Estimated by a model fitted to DFT

compound & system & functional & remark & result \\
\hline
sinoite (disilicon dinitride oxide) & Ga–S defect pair (Ga$_\text{Si}$–S$_\text{O}$) & ML-predicted DFT-HSE06 & shallow levels aren't counted & (0/1-) CTL above the VBM 1.98 eV \\
wurtzite aluminium nitride & Te–Ni defect pair (Te$_\text{N}$–Ni$_\text{i}$) & ML-estimated DFT-HSE06 & shallow levels aren't counted & (4+/3+) CTL above the VBM 0.04 eV \\